Values estimated by a neural network for known or invented materials

When the (001) face of Rb3La(AsO4)2 in P21 (from the bulk band edges) is calculated with ML-r2SCAN meta-GGA, the ionisation energy is 5.68 eV.

When the (110) face of ZnP2 in P21/c (from the bulk band edges) is calculated with ML-HSE06 hybrid DFT, the ionisation energy is 4.92 eV.

We ran ML-HSE06 hybrid DFT on the (010) face of YSi3N5 in P212121 (from the bulk band edges) and found that its ionisation energy is 5.87 eV.

We ran ML-HSE06 hybrid DFT on the (011) face of Sr3AlP3 in Pnma (from the bulk band edges) and found that its ionisation energy is 2.85 eV.

When the (11-20) surface of Rh2S3 in R-3c (from the bulk band edges) is calculated with ML-HSE06 hybrid DFT, the ionisation energy is 6.29 eV.

We ran ML-r2SCAN meta-GGA on the (110) face of CsVO3 in Pbcm (from the bulk band edges) and found that its ionisation energy is 6.81 eV.

We ran ML-HSE06 hybrid DFT on the (010) face of Sr2GeUO6 in P21/c (from the bulk band edges) and found that its ionisation energy is 5.34 eV.

We ran ML-HSE06 hybrid DFT on the (0001) face of GaS in P63/mmc (from the bulk band edges) and found that its ionisation energy is 6.10 eV.